These calculated values have been blurred a little, so none is exact.

This section concerns W migration by the interstitial mechanism in Ga2O3 (C2/m, β-phase, charge +6) (remark: r2SCAN's barrier changed by +0.30 eV from the smaller supercell to the larger, so it may not be converged in the cell's size; The r2SCAN search in 90 sites also met a path whose top is at only about 1.7 eV), whose [0 1 0] migration barrier in approximate r2SCAN meta-GGA is about 2.32 eV.
The entry for N_i diffusion in zirconia (P42/nmc, tetragonal, q=+3) (remark: The lowest form's or the saddle's largest moves, in the smaller cell and then in HSE06, add up to over 0.8 Å, so HSE06's value is less sure) records the approximate HSE06 hybrid DFT migration barrier in all three dimensions as 1.06 eV.
The value we adopt for the approximate HSE06 hybrid DFT migration barrier in all three dimensions of Ge_i diffusion in cadmium telluride (F-43m, zinc-blende, q=+2) is about 1.2 eV.
Modelling Pd_i diffusion in disilicon dinitride oxide (Cmc21, orthorhombic, q=0) with approximate r2SCAN meta-GGA, one finds that the [0 0 1] migration barrier is 0.2 eV.
According to approximate HSE06 hybrid DFT, the migration barrier in all three dimensions for Pt_i diffusion in scandium oxide (Ia-3, bixbyite, q=0) equals 0.96 eV.
With the approximate HSE06 hybrid DFT functional, the [1 0 0] migration barrier for Au_i diffusion in HZO (Pc, ordered ferroelectric, q=-1) (remark: In r2SCAN a form with the displaced host atom further from the guest, or the host further rearranged, lies up to 0.1 eV below the lowest compact form) works out to about 1.3 eV.
What does approximate r2SCAN meta-GGA give for the migration barrier in all three dimensions of Ca_i diffusion in strontium titanate (I4/mcm, tetragonal, q=+2)? about 1.5 eV.
The table lists the approximate r2SCAN meta-GGA migration barrier in all three dimensions for Ar_i diffusion in lithium tantalate (R3c, rhombohedral, q=0) as about 2.3 eV.
With approximate r2SCAN meta-GGA, the migration barrier within the (0 0 1) plane for vacancy-assisted diffusion of substitutional O on S sites in molybdenum disulfide (P63/mmc, bulk 2H, q=0) (remark: At the highest saddle the closed shell isn't the lowest electronic state; If the spin changes on the way, to 2 unpaired electrons, the barrier in r2SCAN could be as low as 2.74 eV; If the spin changes on the way, to 2 unpaired electrons, the barrier in HSE06 could be as low as 2.54 eV) is about 2.6 eV.
Estimated migration barrier in all three dimensions for vacancy-assisted diffusion of substitutional Si on Ru sites in ruthenium (P63/mmc, hcp) (approximate r2SCAN meta-GGA): 1.7 eV.
The approximate r2SCAN meta-GGA result for the [0 0 1] migration barrier of Ni_i diffusion in hafnium silicate (I41/amd, zircon-type, q=+2, unpaired electrons: 2) is about 0.89 eV.
If approximate r2SCAN meta-GGA is used for Ni_i diffusion in GaInAs2 (P-4m2, ordered zinc-blende, q=0), the resulting migration barrier in all three dimensions is 0.2 eV.
Within approximate HSE06 hybrid DFT, the migration barrier in all three dimensions for Ge_i diffusion in zinc telluride (F-43m, zinc-blende, q=+2) comes to about 1.36 eV.
We report the approximate r2SCAN meta-GGA migration barrier in all three dimensions for N migration by the vacancy mechanism in GaP (F-43m, zinc-blende, on P's site, paired with a vacancy of P, charge -1) as 2.32 eV.
Entry for Pd_i diffusion in boron nitride (F-43m, zinc-blende, q=+2, unpaired electrons: 2) (remark: If the spin changes on the way, to 0 unpaired electrons, the barrier in r2SCAN could be as low as 2.29 eV; In HSE06 the form with 0 unpaired electrons is 0.10 eV lower, and its own barrier is 2.36 eV): approximate r2SCAN meta-GGA migration barrier in all three dimensions = about 2.4 eV.
With approximate HSE06 hybrid DFT, the migration barrier within the (0 0 1) plane for Mn_i diffusion in gallium nitride (P63mc, wurtzite, q=+2, unpaired electrons: 5) is 1.2 eV.
